Formula; Functional; Density (d) [g/cm3]
amorphous Si85Ta15 oxide; an ML model of a learned potential; 2.93